Machine-learning estimates, not calculations

3C-silicon carbide, As-Zn pair (As<sub>Si</sub>–Zn<sub>C</sub>) by ML-HSE06 → E<sub>b</sub> (positive if bound) for As<sub>Si</sub> (q = +1) + Zn<sub>C</sub> (q = -2) ⇌ (As<sub>Si</sub>–Zn<sub>C</sub>) (q = -1) 1.68 eV
cassiterite (tin dioxide), Sr-Zn pair (Sr<sub>Sn</sub>–Zn<sub>Sn</sub>) by surrogate HSE06 → E<sub>b</sub> (positive if bound) for Sr<sub>Sn</sub> (q = 0) + Zn<sub>Sn</sub> (q = +1) ⇌ (Sr<sub>Sn</sub>–Zn<sub>Sn</sub>) (q = +1) 1.56 eV
C (Fd-3m), B on C's site next to Sr on C's site by ML-predicted HSE06 → E<sub>b</sub> (positive if bound) for neutral defects 3.61 eV
AlN (aluminum nitride), C-Li pair (C<sub>N</sub>–Li<sub>i</sub>) by ML-HSE06 → E<sub>b</sub> (positive if bound) for C<sub>N</sub> (q = +3) + Li<sub>i</sub> (q = +1) ⇌ (C<sub>N</sub>–Li<sub>i</sub>) (q = +4) -0.55 eV
monoclinic HfO2 (P21/c), Ta on Hf's site next to interstitial Li by ML-predicted HSE06 → E<sub>b</sub> (positive if bound) for Ta<sub>Hf</sub> (q = -1) + Li<sub>i</sub> (q = 0) ⇌ (Ta<sub>Hf</sub>–Li<sub>i</sub>) (q = -1) 0.42 eV
Ge (germanium), B-Be pair (B<sub>Ge</sub>–Be<sub>i</sub>) by estimated HSE06 → E<sub>b</sub> (positive if bound) for neutral defects 0.85 eV
α-Al2O3 (R-3c), Mn on Al's site next to Mo on Al's site by surrogate HSE06 → E<sub>b</sub> (positive if bound) for Mn<sub>Al</sub> (q = +1) + Mo<sub>Al</sub> (q = +2) ⇌ (Mn<sub>Al</sub>–Mo<sub>Al</sub>) (q = +3) -0.3 eV
2H-tungsten diselenide, Re-Re pair (Re<sub>W</sub>–Re<sub>W</sub>) by surrogate HSE06 → E<sub>b</sub> (positive if bound) for E<sub>F</sub> = E<sub>v</sub> + E<sub>g</sub>/2 -0.24 eV
MgO (Fm-3m), Li on Mg's site next to Se on O's site by estimated HSE06 → E<sub>b</sub> (positive if bound) for Li<sub>Mg</sub> (q = +1) + Se<sub>O</sub> (q = +3) ⇌ (Li<sub>Mg</sub>–Se<sub>O</sub>) (q = +4) 2.75 eV
cubic indium oxide, Al-Cl pair (Al<sub>In</sub>–Cl<sub>O</sub>) by ML-estimated HSE06 → E<sub>b</sub> (positive if bound) for Al<sub>In</sub> (q = 0) + Cl<sub>O</sub> (q = +1) ⇌ (Al<sub>In</sub>–Cl<sub>O</sub>) (q = +1) 0.38 eV
molybdenite (molybdenum disulfide) (P6<sub>3</sub>/mmc, hexagonal), Ca-Na pair (Ca<sub>Mo</sub>–Na<sub>Mo</sub>) by surrogate HSE06 → E<sub>b</sub> (positive if bound) for Ca<sub>Mo</sub> (q = 0) + Na<sub>Mo</sub> (q = -1) ⇌ (Ca<sub>Mo</sub>–Na<sub>Mo</sub>) (q = -1) 1.79 eV
zinc-blende ZnS, C-Si pair (C<sub>Zn</sub>–Si<sub>Zn</sub>) by ML-HSE06 → E<sub>b</sub> (positive if bound) for p-type limit, E<sub>F</sub> = E<sub>v</sub> -1.13 eV
AlAs (aluminum arsenide), Mn-S pair (Mn<sub>Al</sub>–S<sub>As</sub>) by ML-predicted HSE06 → E<sub>b</sub> (positive if bound) for Mn<sub>Al</sub> (q = 0) + S<sub>As</sub> (q = +1) ⇌ (Mn<sub>Al</sub>–S<sub>As</sub>) (q = +1) 0.39 eV
quartz (silica) (P3<sub>2</sub>21, trigonal), Se-F pair (Se<sub>O</sub>–F<sub>i</sub>) by ML-estimated HSE06 → E<sub>b</sub> (positive if bound) for Se<sub>O</sub> (q = 0) + F<sub>i</sub> (q = 0) ⇌ (Se<sub>O</sub>–F<sub>i</sub>) (q = 0) 1.9 eV
ZnO (zinc oxide), Sn-Te pair (Sn<sub>Zn</sub>–Te<sub>O</sub>) by estimated HSE06 → E<sub>b</sub> (positive if bound) for Sn<sub>Zn</sub> (q = +2) + Te<sub>O</sub> (q = 0) ⇌ (Sn<sub>Zn</sub>–Te<sub>O</sub>) (q = +2) 0.09 eV
InGaZnO4 (P2/m), Si on Ga's site next to Zr on In's site, an ordered alloy by estimated HSE06 → E<sub>b</sub> (positive if bound) for Si<sub>Ga</sub> (q = +1) + Zr<sub>In</sub> (q = +1) ⇌ (Si<sub>Ga</sub>–Zr<sub>In</sub>) (q = +2) -0.16 eV